Machine-learning estimates, not calculations

film of fcc Pt(110) on α-SnWO₄(010) by surrogate r²SCAN+rVV10 (remark: this method failed a lab check: work of separation) → interfacial work of separation 1.38 J m⁻²
film of hexagonal MgB₂(0001) on hexagonal WS₂(0001) by surrogate r²SCAN+rVV10 (remark: this method failed a lab check: work of separation) → interfacial work of separation 0.81 J m⁻²
film of fcc Rh(110) on rhombohedral Sr₂NI(0001) by surrogate r²SCAN+rVV10 (remark: this method failed a lab check: work of separation) → interfacial work of separation 0.8 J m⁻²
film of cubic FeCo(110) on tetragonal Th₂N₂Te(101) by surrogate r²SCAN+rVV10 (remark: this method failed a lab check: work of separation) → interfacial work of separation 1.41 J m⁻²
film of cubic YB₁₂(100) on hexagonal Nb₂AlC(0001) by surrogate r²SCAN+rVV10 → interfacial work of separation 4.97 J m⁻²
film of cubic Nb₃Ge(100) on orthorhombic Hf₃AlN(021) by surrogate r²SCAN+rVV10 → interfacial work of separation 3.85 J m⁻²
film of cubic CoSi₂(111) on tetragonal Fe₂B(101) by surrogate r²SCAN+rVV10 → interfacial work of separation 3.97 J m⁻²
P-31m Ta2N(0001) on Fm-3m Th(111) by surrogate r²SCAN+rVV10 → interfacial work of separation 3.5 J m⁻²
P4/mbm V3B2(100) on Fm-3m CaSe(100) by surrogate r²SCAN+rVV10 (remark: this method failed a lab check: work of separation) → interfacial work of separation 1.71 J m⁻²
film of cubic ZrB₁₂(100) on tetragonal ZrO₂(001) by surrogate r²SCAN+rVV10 (remark: this method failed a lab check: work of separation) → interfacial work of separation 2.26 J m⁻²
film of 1T-PtTe₂(0001) on β-PbF₂(111) by surrogate r²SCAN+rVV10 (remark: this method failed a lab check: work of separation) → interfacial work of separation 0.4 J m⁻²
film of hexagonal AuSn(101̄1) on hexagonal PrBr₃(112̄0) by surrogate r²SCAN+rVV10 (remark: this method failed a lab check: work of separation) → interfacial work of separation 0.35 J m⁻²
Pm-3n Nb3Sn(111) on Fm-3m Rh(100) by surrogate r²SCAN+rVV10 → interfacial work of separation 5 J m⁻²
film of hexagonal Ta₂AlC(0001) on cubic SrMg(100) by surrogate r²SCAN+rVV10 → interfacial work of separation 2.64 J m⁻²
P63mc GaN(11-20) on P63/mmc WS2(0001) by surrogate r²SCAN+rVV10 → interfacial work of separation 0.31 J m⁻²
Fd-3m Pd13Te3(100) on F-43m ScAuSn(100) by surrogate r²SCAN+rVV10 (remark: this method failed a lab check: work of separation) → interfacial work of separation 2.9 J m⁻²
film of tetragonal CuAl₂(101) on tetragonal Ba₂PbO₄(110) by surrogate r²SCAN+rVV10 (remark: this method failed a lab check: work of separation) → interfacial work of separation 2.39 J m⁻²
film of trigonal AgScSe₂(101̄0) on tetragonal Pr₂O₂Te(101) by surrogate r²SCAN+rVV10 → interfacial work of separation 0.88 J m⁻²
film of hexagonal MgB₂(101̄1) on cubic TmAu(111) by surrogate r²SCAN+rVV10 → interfacial work of separation 2.4 J m⁻²
film of hexagonal Ru(101̄1) on monoclinic Y₂SiO₅(111̄) by surrogate r²SCAN+rVV10 (remark: this method failed a lab check: work of separation) → interfacial work of separation 1.36 J m⁻²
film of marcasite-type CuSe₂(010) on tetragonal LaCuOSe(100) by surrogate r²SCAN+rVV10 (remark: this method failed a lab check: work of separation) → interfacial work of separation 0.53 J m⁻²
film of orthorhombic Ru₅Si₃(010) on cubic Fe(111) by surrogate r²SCAN+rVV10 → interfacial work of separation 4.3 J m⁻²
P63/m LaBr3(10-10) on C2/m Ga2O3(100) by surrogate r²SCAN+rVV10 → interfacial work of separation 0.2 J m⁻²
film of orthorhombic CoB(001) on orthorhombic CaCl₂(100) by surrogate r²SCAN+rVV10 (remark: this method failed a lab check: work of separation) → interfacial work of separation 0.59 J m⁻²